Surrogate-model predictions:

Formula	Space group	Case	Method	Remark	Result
CuGd2RbTe4	Cmcm, #63	Gd_Rb + Rb_Gd antisite pair, charge: 0	ML-r2SCAN+rVV10	-	site-exchange energy for two neighboring atoms 1.84 eV
GaBiO3	Pba2, #32	-	ML-r2SCAN meta-GGA	without LO-TO splitting	highest phonon wavenumber at q = 0 (without LO–TO splitting) 689 cm-1
Ca5SnGe3TeSe8	P-1	-	ML-G0W0 with spin-orbit coupling	-	estimated band gap Eg 1.58 eV
TiScSbO6	Pbcn, #60	-	ML-r2SCAN meta-GGA	-	static dielectric constant κ 24.6
amorphous Hf-Zr-La-Ti-O (cation ratio Hf:Zr:La:Ti = 37:25:23:15)	-	-	ML-r2SCAN with HSE06's shift	a learned potential made the glass; this method failed a lab check	estimated Tauc optical gap 4.56 eV
(411) Fe2Bi2O5 surface	Ima2, #46	from the bulk band edges	ML-r2SCAN+U	-	ionisation energy 4.29 eV
PdLa2BaO5	P4/mbm, #127	-	ML-r2SCAN meta-GGA	-	optical permittivity ε_opt 5.16
Fm-3m GeTe(110) on Pm-3m K3AuO(110)	-	-	ML-r2SCAN+rVV10 with HSE06 band edges	-	valence band offset ΔEv (positive if lower in K3AuO) 0.31 eV
Im-3m Fe(110) grown on Fm-3m LuS(100)	-	-	ML-r2SCAN+rVV10	this method failed a lab check	work of separation per unit area 2.25 J/m²
Ga3GeSbAs2	Imm2	(112) surface, from the bulk band edges	ML-HSE06 hybrid DFT	-	ionisation energy 4.94 eV
R-3m RbNdSe2(0001)/Pnma LaBO3(100)	-	-	ML-r2SCAN+rVV10 with HSE06 band edges	4f levels left out	valence band offset ΔEv (positive if lower in LaBO3) 4.37 eV
ErGeZn	P-3m1, #164	-	ML-r2SCAN meta-GGA	4f levels left out	estimated band gap Eg 0.00 eV
1L-PbI2 supported on In(101)	-	-	ML-r2SCAN+rVV10 with HSE06 band edges	this method failed a lab check	electron barrier height -0.26 eV
LiAsSe2	Cc, #9	Al_Li	ML-r2SCAN with HSE06 band edges	further charges may be stable	(0/+) donor level above the valence band 1.23 eV
amorphous Al-Zn-Ba-O (cation ratio Al:Zn:Ba = 59:22:19)	-	-	ML-r2SCAN with HSE06's shift	a learned potential made the glass; this method failed a lab check	estimated Tauc optical gap 4.36 eV
amorphous Se-As-Sb (24 at.% As and 24 at.% Sb, balance Se)	-	-	ML-r2SCAN with HSE06's shift	a learned potential made the glass; this method failed a lab check	estimated Tauc optical gap 1.28 eV
AgSbCl6	C2/m	-	ML-r2SCAN+rVV10	-	bulk modulus B 16.9 GPa
Ca2GeS4	P2_1/m, #11	-	ML-r2SCAN+rVV10	-	shear modulus 19.8 GPa
R-3m KLaTe2(0001) grown on P3_221 SiO2(10-10)	-	-	ML-r2SCAN+rVV10	this method failed a lab check	work of separation per unit area 0.57 J/m²
YBa5Te6	C2/m, #12	-	ML-r2SCAN+rVV10	-	formation enthalpy -2.00 eV/atom
Sn3Au2Ba	P6/mmm, #191	-	ML-r2SCAN meta-GGA	-	bulk resistivity at room temperature 36.3 μΩ cm
Fe17Dy2N3	R-3m	interchange of one Dy atom and one Fe atom, charge: 0	ML-r2SCAN meta-GGA	-	site-exchange energy for two neighboring atoms 2.48 eV
(001) CuZrSi surface	Pnma, #62	-	ML-r2SCAN meta-GGA	-	E_ads(H) from r2SCAN -0.97 eV
CoZnCl4	C222_1, #20	-	ML-HSE06 hybrid DFT	-	estimated band gap Eg 4.60 eV
InCoLa2O6	P2_1/c, #14	-	ML-r2SCAN+U, with HSE06's ε∞	-	static dielectric constant κ 21.0
Al2KGeAs	P-3m1, #164	As_Ge	ML-DD-RSH-CAM	further charges may be stable	(0/+) donor level above the valence band 0.75 eV
ZrSn2O6	Cmmm	-	ML-r2SCAN, quasi-harmonic to first order	-	mean linear thermal expansion coefficient at 300 K from r2SCAN 3.3 10⁻⁶/K
Fm-3m NaI(110)/Fm-3m CaSe(100)	-	-	ML-r2SCAN+rVV10 with HSE06 band edges	-	valence band offset ΔEv (positive if lower in CaSe) -0.95 eV
SrIn2Se4	Fddd	In on Sr's site	ML-r2SCAN+rVV10 with HSE06 band edges	further charges may be stable	(−/0) acceptor level above the valence band 1.28 eV
Si30Sn3P2	P-3m1, #164	-	ML-r2SCAN meta-GGA	-	bulk modulus B 79 GPa
V4Si3B3	R-3m, #166	-	ML-r2SCAN meta-GGA	-	shear modulus 156 GPa
V2SrO4	P1, #1	-	ML-r2SCAN+U	-	bulk modulus B 124 GPa